Compound	Symmetry	System	Functional	Remark	Result
RuB26N27	Cm	-	ML-HSE	-	predicted band gap 2.27 eV
amorphous B81N19 at 2.393 g/cm³	-	-	ML-r²SCAN+rVV10	a learned potential made the glass	formation energy -0.17 eV/atom
GaAs₁₋ₓSbₓ (x = 0.125)–GaAs₁₋ₓPₓ (x = 0.25) heterointerface, (001) orientation, at the in-plane lattice constant of InP	-	-	ML-HSE06+SOC	this method failed a lab check	electron barrier from the first layer into the second 0.16 eV
Na₆(PO₄)₂·H₂O	C2/c, no. 15	at 300 K	ML-r²SCAN	-	isotopically pure lattice thermal conductivity 1.31 W/(m K)
Na₂TiO₃	C2/c, no. 15	(001) face, from the bulk band edges	ML-r²SCAN	-	ionization potential 5.22 eV
glassy Se₈₈Ga₁₂	-	-	ML-HSE	a learned potential made the glass	predicted gap without tail states 1.91 eV
ScTi₂N	P6₃/mmc, no. 194	-	ML-r²SCAN	-	predicted band gap 0.00 eV
GaSb/a-P₀.₈Be₀.₂O₂.₂ interface	-	-	ML-r²SCAN with hybrid band edges	a learned potential made the glass; this method failed a lab check	electron barrier 4.06 eV
SrAcTeN	I222	-	ML-r²SCAN	-	electron effective mass 0.47 m_e
GaAs₁₋ₓSbₓ (x = 0.625)–In₀.₄₃₇₅Al₀.₅₆₂₅As₀.₆₂₅Sb₀.₃₇₅ heterointerface, (001) orientation, at the in-plane lattice constant of In₀.₈₇₅Al₀.₁₂₅As	-	-	ML-HSE06+SOC	this method failed a lab check	hole barrier from the first layer into the second 0.43 eV
YZnPO	Pbcn	-	ML-r²SCAN+U and HSE06	-	static dielectric constant 19.5
GaAs/a-Dy₀.₆Si₀.₄N₁.₁₃ interface	-	-	ML-r²SCAN with hybrid band edges	a learned potential made the glass; this method failed a lab check; 4f levels left out	electron barrier 1.13 eV